Approximate values from a learned model (not first-principles results)

Compound, Space group, Functional, Mean plasma frequency [eV]
GaSb₂RuAu, "P4/mmm, #123", "ML-r²SCAN, from the Fermi surface", 4.54